# Output of a DFT surrogate for known or invented materials (not first-principles results)

## B16BiAs8P7 in I-4, Sr_i, defect formation energy minimized over growth conditions
ML-r²SCAN with HSE06 band edges results
remark: further charges may be stable
formation energy for EF in the middle of the band gap: 7.27 eV